These notes report only estimates from a machine-learned model of what the named methods would give, not calculations or measurements. Some random noise has been added.

With exchange and correlation described by surrogate r2SCAN meta-GGA, the impurity-modified work of separation for Pb(001) bonded to RhSi(110) with 1 ML of N in between (remark: not checked against measurements) is 0.8 J/m^2.
With the surrogate HSE06 hybrid DFT functional, the complex binding energy (neutral pair from neutral constituents, energy released on pairing) for a La–Cu defect pair (La_Ge–Cu_Si) in zincblende Si0.5Ge0.5 (alloy with ordered site occupancy) works out to 2.1 eV.
The surrogate r2SCAN meta-GGA segregation energy (final minus initial energy as the dopant leaves the semiconductor interior for the best interface site) for interstitial H placed at the In-on-Si(110) interface (remark: an idealized interface) is -1.1 eV.
[surrogate r2SCAN+rVV10] The relaxed adhesion energy (work per area to split the interface, minimized over which surface keeps the impurity) for the In(101)/baddeleyite-structured HfO2(-111) interface with S at 2/3 monolayer coverage (remark: this method failed a lab check: a work of adhesion's change between two substrates) is about 0.8 J/m^2.
The work of separation (relaxed, with the impurity staying on whichever surface gives the lower energy) that surrogate r2SCAN+rVV10 assigns to the TiN(001)/polar orthorhombic hafnia-structured ZrO2(210) interface with B impurities at 1.2e15 cm⁻² (remark: this method failed a lab check: a work of adhesion's change between two substrates) is 1.16 J/m^2.
The short answer is that the surrogate r2SCAN+rVV10 relaxed separation work for an overlayer of V(110) on LaAlO3(11-20) with a sheet density of 1.1e15 S atoms per cm² at the buried interface (remark: this method failed a lab check: a work of adhesion's change between two substrates) is about 0.6 J/m^2.
With the surrogate HSE06 hybrid DFT functional, the binding energy (positive if they attract) (between neutral defects) for a vacancy–Mo defect pair (VO–MoY) in cubic Y2O3 (Ia-3) works out to about 0.6 eV.
This section concerns the complex formed when Cr at an interstitial site joins a monovacancy with three Ga substituted in its first shell in α-Ge, whose neutral-interstitial binding energy in surrogate HSE06 hybrid DFT is about 2.3 eV.
In surrogate HSE06 hybrid DFT, the binding energy (neutral defects, energy cost of separating the pair) associated with the B_Ge-Co_i associate in α-germanium is about 1.0 eV.
Estimated pairing energy (neutral defects, isolated defects minus complex) for the Li<sub>Sn</sub>-Ni<sub>Sn</sub> associate in rutile SnO<sub>2</sub> (P4<sub>2</sub>/mnm) (surrogate HSE06 hybrid DFT): 0.40 eV.
For the interface between Ce(001) and Zr-ended ZrB2(0001) containing B at a dose of 7.7e14 cm^-2 (remark: not checked against measurements), the surrogate r2SCAN meta-GGA relaxed film-substrate work of separation is 3.0 J/m^2.
We consider a pair made of an interstitial Cu atom and a La substitutional on In in bixbyite In2O3, for which the surrogate HSE06 hybrid DFT binding energy (positive if they attract) (between neutral defects) is about 0.47 eV.
Note on the NbPt2 (relaxed from COD 1523673)/SiGe(110) heterointerface hosting substitutional B on the Si site (remark: an idealized interface): segregation energy (best interface site versus semiconductor bulk, negative values favour pile-up) with surrogate r2SCAN meta-GGA is -0.72 eV.
Within the surrogate HSE06 hybrid DFT approximation, the binding energy of the complex for neutral pair from neutral constituents (positive if bound) for the chlorine-sodium pair (Cl_Si–Naᵢ) in silicon-I takes the value about 1.67 eV.
For a film of Sn(100) on NbO(110) with 11.3 atoms of N per square nanometre at the interface (remark: not checked against measurements), surrogate r2SCAN meta-GGA gives the relaxed work of adhesion as 0.70 J/m^2.
The entry for the Cu(111)/TiO2-ended SrTiO3(001) stack with Mn at a coverage of 0.60 ML between the layers (remark: not checked against measurements) records the surrogate r2SCAN meta-GGA relaxed separation energy per unit area as 2.2 J/m^2.
Note on interstitial Co added to a vacancy with four Sb on neighbouring lattice sites in Si (remark: all defects neutral): incremental interstitial binding energy with surrogate HSE06 hybrid DFT is 1.3 eV.
This section concerns one Hf atom in an interstitial position bound to a vacant site bordered by one As in substitutional positions in germanium (remark: all defects neutral), whose stepwise interstitial binding energy in surrogate HSE06 hybrid DFT is 2.98 eV.
